Approximate values: calculated results with some random noise added.

The approximate r2SCAN+rVV10 with HSE06 band edges number for the conduction offset (film less substrate) of C2/c SnNb₂O₆ (111̄) covered by I4/mmm Bi₂O₂Se (103) is about -1.71 eV.
We consider Se in place of As at the interface of Al0.25Ga0.75As on GaAs(001) (1.56×10¹⁴ per cm²), for which the approximate HSE06 partition energy (inside Al0.25Ga0.75As less inside GaAs) is 0.07 eV.
What does approximate r²SCAN give for the transition level above valence band (+1/0) of the Mg(B)–N(B) center in h-boron nitride? about 1.92 eV.
This section concerns sample 2 of the interface between amorphous Ni₀.₅₀(Si,Ge)0.50 and the underlying Si₀.₅Ge₀.₅ with Sn-for-Ge substitution in the film (site 1, adjacent to 4 Ni and 2 Si), whose segregation energy from the bulk in approximate r2SCAN (VASP, relaxed, k points: 4, spin orbit: False) is about 0.0 eV.
The binding energy (positive if they attract) (Al_Si(0) + Si_Hf(+1) → Al_Si–Si_Hf(+1)) that approximate r²SCAN assigns to the Al(Si)–Si(Hf) center in zircon-type hafnium silicate (remark: Al_Si–Si_Hf(+1) can rearrange into a lower defect; Al_Si–Si_Hf can rearrange into a lower defect; the host may rearrange around Al_Si–Si_Hf(+1)) is 0.9 eV.
